Surrogate-model predictions

Q: What does ML-estimated HSE06 give for a nearest-neighbor pair of a lithium interstitial and germanium at a silicon site in 3C-SiC?
A: The neutral binding energy is 0.07 eV.

Task: estimate the ML-estimated HSE06 result for B on Hf's site next to interstitial O in baddeleyite-type HfO2 (remark: shallow levels aren't counted).
Answer: transition level for 0/-1 relative to the VBM 1.66 eV

Q: What does estimated HSE06 give for Cu on Al's site next to interstitial Na in α-Al2O3?
A: The binding energy for Cu_Al(+1) + Na_i(+1) → Cu_Al–Na_i(+2) is 0.04 eV.